{"compound": "amorphous Ta76Sn22In2 oxide", "method": "ML-r2SCAN+rVV10", "remark": "a learned potential made the glass", "formation energy [eV/atom]": -2.8}
{"compound": "amorphous Si₀.₆₅Ge₀.₂₆Ca₀.₀₉O₁.₄₈₆N₀.₂₈₃", "method": "ML-r2SCAN+rVV10", "remark": "a learned potential made the glass", "formation energy [eV/atom]": -2.3}
{"compound": "amorphous 56SnO₂·39GeO₂·5HfO₂", "method": "ML-r2SCAN+rVV10", "remark": "a learned potential made the glass", "formation energy [eV/atom]": -1.8}
{"compound": "amorphous Ba86P14 oxide", "method": "ML-r2SCAN+rVV10", "remark": "a learned potential made the glass", "formation energy [eV/atom]": -2.9}
{"compound": "amorphous 41.5Y₂O₃·21.1Ta₂O₅·37.4HfO₂", "method": "ML-r2SCAN+rVV10", "remark": "a learned potential made the glass", "formation energy [eV/atom]": -3.6}
{"compound": "amorphous Ge₃₅As₂₄S₄₁", "method": "ML-r2SCAN+rVV10", "remark": "a learned potential made the glass", "formation energy [eV/atom]": -0.1}
{"compound": "amorphous 73.1ZrO₂·15.6Ta₂O₅·4.2Nb₂O₅·7.2TiO₂", "method": "ML-r2SCAN+rVV10", "remark": "a learned potential made the glass", "formation energy [eV/atom]": -3.4}
{"compound": "amorphous 50B₂O₃·32Sc₂O₃·18Al₂O₃", "method": "ML-r2SCAN+rVV10", "remark": "a learned potential made the glass", "formation energy [eV/atom]": -3.1}
{"compound": "amorphous Al₀.₃₈Zr₀.₃₆Hf₀.₂₆O₁.₀₈₁N₀.₄₈₆", "method": "ML-r2SCAN+rVV10", "remark": "a learned potential made the glass", "formation energy [eV/atom]": -2.9}
{"compound": "amorphous Mo₆₃Ni₁₈Ti₁₄Co₅", "method": "ML-r²SCAN", "remark": "a learned potential made the glass", "formation energy [eV/atom]": 0.2}
{"compound": "amorphous 79B₂O₃·11Y₂O₃·10P₂O₅", "method": "ML-r2SCAN+rVV10", "remark": "a learned potential made the glass", "formation energy [eV/atom]": -2.7}
{"compound": "amorphous Si₀.₅₉Al₀.₄₁O₁.₅₁₄N₀.₁₈₇", "method": "ML-r2SCAN+rVV10", "remark": "a learned potential made the glass", "formation energy [eV/atom]": -2.8}
{"compound": "amorphous As₂₂Sb₁₇P₁₂Te₄₉", "method": "ML-r2SCAN+rVV10", "remark": "a learned potential made the glass", "formation energy [eV/atom]": 0.1}
{"compound": "amorphous Nb42La31Ni27 oxide", "method": "ML-r2SCAN+rVV10", "remark": "a learned potential made the glass", "formation energy [eV/atom]": -3.0}
{"compound": "amorphous Mo₈₁Ge₈B₁₁", "method": "ML-r²SCAN", "remark": "a learned potential made the glass", "formation energy [eV/atom]": 0.2}
{"compound": "amorphous Hf₇₉N₆O₁₅ (density 2.169 g/cm³)", "method": "ML-r2SCAN+rVV10", "remark": "a learned potential made the glass", "formation energy [eV/atom]": -0.9}
{"compound": "amorphous Hf46W31La23 oxide", "method": "ML-r2SCAN+rVV10", "remark": "a learned potential made the glass", "formation energy [eV/atom]": -3.2}
{"compound": "amorphous Ge₅₆Se₄₄", "method": "ML-r2SCAN+rVV10", "remark": "a learned potential made the glass", "formation energy [eV/atom]": -0.1}
{"compound": "amorphous Fe₇₈Ta₆B₁₆", "method": "ML-r²SCAN", "remark": "a learned potential made the glass", "formation energy [eV/atom]": 0.1}
{"compound": "amorphous Sb51Te39Se10", "method": "ML-r2SCAN+rVV10", "remark": "a learned potential made the glass", "formation energy [eV/atom]": 0.0}
{"compound": "amorphous Ca₆₆H₃₄ (density 1.802 g/cm³)", "method": "ML-r2SCAN+rVV10", "remark": "a learned potential made the glass", "formation energy [eV/atom]": -0.4}
{"compound": "amorphous 40TiO₂·38GeO₂·22HfO₂", "method": "ML-r2SCAN+rVV10", "remark": "a learned potential made the glass", "formation energy [eV/atom]": -2.8}
{"compound": "amorphous Hf₀.₈₇Mg₀.₀₇Y₀.₀₆O₁.₇₃₄N₀.₁₁₁", "method": "ML-r2SCAN+rVV10", "remark": "a learned potential made the glass", "formation energy [eV/atom]": -3.6}
{"compound": "amorphous As₉₀Sb₁₀", "method": "ML-r2SCAN+rVV10", "remark": "a learned potential made the glass", "formation energy [eV/atom]": 0.1}